Machine-learning estimates, not calculations

Formula	Space group	Case	Method	Remark	Result
wurtzite GaN	-	Sc on Ga's site next to interstitial Cu	estimated HSE06	-	stabilization energy of the pair in Sc_Ga(0) + Cu_i(+2) → Sc_Ga–Cu_i(+2) 0.28 eV
rutile GeO2	P42/mnm	C in place of one O atom paired with substitutional Cu on the Ge sublattice	surrogate HSE06	shallow levels aren't counted	+5/+3 thermodynamic level (from VBM) 0.52 eV
wurtzite AlN	P63mc	Hf on Al's site next to Re on Al's site	ML-HSE06	-	pair binding energy at total charge +1 0.44 eV
diamond cubic Si	Fd-3m	nearest-neighbor pair of a Li interstitial and Te in place of one Si atom	ML-predicted HSE06	-	complex binding energy, Te_Si(+2) + Li_i(+1) → Te_Si–Li_i(+3) -0.74 eV
monoclinic HfO2	P21/c	H at an interstitial site and Zr occupying one Hf site on neighbouring sites	ML-HSE06	-	binding energy (positive if they attract) (between neutral defects) 0.21 eV
Al2O3	R-3c	C migration by the interstitial mechanism, corundum, charge +2	ML-estimated r2SCAN	-	migration energy 2.9 eV
3C-SiC	-	Ni substituting for C with Ge at a site normally held by Si as its nearest neighbour	surrogate HSE06	-	reaction energy gain for Ge_Si(0) + Ni_C(+1) → Ge_Si–Ni_C(+1) 0.23 eV
alpha-quartz SiO2	P3221	iodine at an oxygen site paired with a nitrogen atom occupying an oxygen site	estimated HSE06	-	neutral complex dissociation energy 3.84 eV
monoclinic ZrO2	P21/c	La occupying one Zr site and an extra Fe atom between lattice sites side by side	ML-estimated HSE06	-	fixed-charge binding energy (q = -2) 0.21 eV
Si2N2O	Cmc21	Cl_N-H_i pair	ML-predicted HSE06	shallow levels aren't counted	transition level above valence band (+3/+1) 1.69 eV
β-Si3N4	-	P in place of one Si atom paired with a Si_i interstitial	ML-HSE06	shallow levels aren't counted	transition level above valence band (+3/+1) 1.52 eV
WSe2	-	diffusing Sb interstitials in charge state -1, bulk 2H	estimated r2SCAN	-	migration barrier 1.13 eV
BN	F-43m	Re on the B sublattice with the Na_B substitutional defect as its nearest neighbour	estimated HSE06	-	charge-conserving binding energy for Na_B(-2) + Re_B(+2) → Na_B–Re_B(0) 3.04 eV
hexagonal La2O3	P-3m1	B on La's site next to interstitial N	ML-estimated HSE06	shallow levels aren't counted	transition level above valence band (-1/-3) 4.67 eV
Ga2O3	-	C on interstitial sites with charge -2, β-phase	surrogate HSE06	-	activation energy for migration 1.65 eV
bixbyite Sc2O3	-	Ni_i defect directly beside the Sb_Sc substitutional defect	ML-estimated HSE06	shallow levels aren't counted	ε(+2/+1) referenced to the valence band edge 3.31 eV
HfZrO4	Pc	Cd on Zr's site next to La on Zr's site, an ordered alloy	surrogate HSE06	shallow levels aren't counted	ε(-1/-3) − E_V 1.46 eV
diamond	-	complex of an empty C lattice site and interstitial Na at nearest-neighbour separation	estimated HSE06	-	energy gain upon v_C(-2) + Na_i(+1) → v_C–Na_i(-1) 6.62 eV
InGaZnO4	P2/m	interstitial F beside Si on the Zn site, an ordered alloy	ML-HSE06	shallow levels aren't counted	transition level for +2/+1 relative to the VBM 0.14 eV
cassiterite (SnO2)	-	nearest-neighbour pair of the Cd_Sn substitutional defect and one Lu atom in place of a host Sn atom	estimated HSE06	-	charge-conserving binding energy for Cd_Sn(-1) + Lu_Sn(-1) → Cd_Sn–Lu_Sn(-2) 0.11 eV
rutile TiO2	-	nearest-neighbour pair of Cu occupying one Ti site and Al substituting for Ti	ML-predicted HSE06	shallow levels aren't counted	ε(+1/0) measured down from the conduction band edge 3.05 eV
TiC	Fm-3m	O_C + V_C complex, rock-salt	estimated r2SCAN	-	migration barrier 3.51 eV
zinc-blende SiGe	-	interstitial Fe next to interstitial O, an ordered alloy	ML-predicted HSE06	shallow levels aren't counted	transition level above valence band (+1/0) 0.52 eV
zinc-blende GaP	-	Al on Ga's site next to interstitial Cu	ML-HSE06	-	binding energy evaluated at mid-gap 0.1 eV
BAs	F-43m	vacancy-assisted Zr on B sites (with V_B) with charge -2, zinc-blende	estimated r2SCAN	-	kinetic barrier to long-range diffusion 3.78 eV
ZnSe	F-43m	vacancy-mediated Hf diffusion, zinc-blende, on Zn's site, paired with a vacancy of Zn, charge -2	ML-estimated HSE06	-	migration barrier 1.73 eV
zinc-blende AlAs	-	Nb on Al's site next to Si on Al's site	estimated HSE06	shallow levels aren't counted	thermodynamic charge transition level (+2/+1) from the valence band 0.76 eV
wurtzite BeO	-	interstitial As atoms in the +1 charge state	ML-predicted HSE06	-	kinetic barrier to long-range diffusion 1.37 eV
zinc-blende ZnS	-	single C atom replacing S next to B on the Zn sublattice	ML-predicted HSE06	-	fixed-charge binding energy (q = -1) 1.68 eV
CaF2	Fm-3m	gallium on the fluorine site next to yttrium at a calcium site	ML-estimated HSE06	shallow levels aren't counted	+5/+3 ionization level above the VBM 2.98 eV
HfSiO4	I41/amd	Mn migration by the interstitial mechanism, zircon-type, charge +1	ML-estimated HSE06	-	migration barrier 0.63 eV
2H-MoS2	-	zirconium replacing a molybdenum atom beside lithium on the molybdenum site	ML-estimated HSE06	-	pair binding energy at total charge -3 -0.14 eV